Machine-learning estimates for materials that may not exist

At the ML-HSE06+SOC level, InP/Al0.8125Ga0.1875As0.75P0.25, pseudomorphic on GaSb(001) (remark: this method failed a lab check) shows a conduction band offset E_c(Al0.8125Ga0.1875As0.75P0.25) − E_c(InP) of 0.2 eV.
According to ML-HSE06+SOC, In0.75Al0.25As/InAs0.3125P0.6875, pseudomorphic on InP(001) (remark: this method failed a lab check) has a conduction band offset E_c(InAs0.3125P0.6875) − E_c(In0.75Al0.25As) of 0.0 eV.
According to ML-HSE06+SOC, Ge/Si0.875Ge0.125 on Al0.5625Ga0.4375As(110) (remark: this method failed a lab check) has a conduction band offset E_c(Si0.875Ge0.125) − E_c(Ge) of -0.4 eV.
According to ML-HSE06+SOC, In0.8125Ga0.1875As0.5P0.5/GaSb on In0.375Al0.625As(001) (remark: this method failed a lab check) has a conduction band offset E_c(GaSb) − E_c(In0.8125Ga0.1875As0.5P0.5) of 0.7 eV.
At the ML-HSE06+SOC level, Al0.25Ga0.75As/In0.6875Ga0.3125As on GaAs(001) (remark: this method failed a lab check) shows a conduction band offset E_c(In0.6875Ga0.3125As) − E_c(Al0.25Ga0.75As) of -0.7 eV.
At the ML-HSE06+SOC level, Hg0.3125Mg0.6875Se/GaAs0.5Sb0.5, pseudomorphic on InAs(110) (remark: this method failed a lab check) shows a conduction band offset E_c(GaAs0.5Sb0.5) − E_c(Hg0.3125Mg0.6875Se) of -0.1 eV.
At the ML-HSE06+SOC level, In0.9375Ga0.0625As/AlAs0.5Sb0.5, pseudomorphic on InP(001) (remark: this method failed a lab check) shows a conduction band offset E_c(AlAs0.5Sb0.5) − E_c(In0.9375Ga0.0625As) of 1.1 eV.
At the ML-HSE06+SOC level, Hg0.625Cd0.375Se/In0.0625Ga0.9375Sb, pseudomorphic on InP(001) (remark: this method failed a lab check) shows a conduction band offset E_c(In0.0625Ga0.9375Sb) − E_c(Hg0.625Cd0.375Se) of 1.3 eV.
According to ML-HSE06+SOC, GaAs/ZnS0.4375Te0.5625, pseudomorphic on InP(001) (remark: this method failed a lab check) has a conduction band offset E_c(ZnS0.4375Te0.5625) − E_c(GaAs) of 0.7 eV.
At the ML-HSE06+SOC level, AlAs0.5625Sb0.4375/In0.75Al0.25As, pseudomorphic on InAs(001) (remark: this method failed a lab check) shows a conduction band offset E_c(In0.75Al0.25As) − E_c(AlAs0.5625Sb0.4375) of -0.7 eV.
According to ML-HSE06+SOC, InAs0.75P0.25/In0.1875Ga0.8125Sb, pseudomorphic on In0.125Ga0.875P(110) (remark: this method failed a lab check) has a conduction band offset E_c(In0.1875Ga0.8125Sb) − E_c(InAs0.75P0.25) of 0.3 eV.
According to ML-HSE06+SOC, AlP0.5Sb0.5/In0.375Al0.5625Ga0.0625As on AlP0.5Sb0.5(110) (remark: this method failed a lab check) has a conduction band offset E_c(In0.375Al0.5625Ga0.0625As) − E_c(AlP0.5Sb0.5) of 0.0 eV.
At the ML-HSE06+SOC level, Ge0.875Sn0.125/Hg0.3125Mg0.6875S on Ge(110) (remark: this method failed a lab check) shows a conduction band offset E_c(Hg0.3125Mg0.6875S) − E_c(Ge0.875Sn0.125) of -0.1 eV.
At the ML-HSE06+SOC level, In0.1875Ga0.8125As0.125Sb0.875/In0.125Al0.875As0.375Sb0.625, pseudomorphic on InP(110) (remark: this method failed a lab check) shows a conduction band offset E_c(In0.125Al0.875As0.375Sb0.625) − E_c(In0.1875Ga0.8125As0.125Sb0.875) of 0.2 eV.
At the ML-HSE06+SOC level, Al0.5625Ga0.4375Sb/AlAs0.125Sb0.875, pseudomorphic on In0.125Al0.875Sb(110) (remark: this method failed a lab check) shows a conduction band offset E_c(AlAs0.125Sb0.875) − E_c(Al0.5625Ga0.4375Sb) of 0.1 eV.
According to ML-HSE06+SOC, Al0.5625Ga0.4375As0.4375P0.5625/ZnSe0.6875Te0.3125, pseudomorphic on In0.875Al0.125As(001) (remark: this method failed a lab check) has a conduction band offset E_c(ZnSe0.6875Te0.3125) − E_c(Al0.5625Ga0.4375As0.4375P0.5625) of 0.2 eV.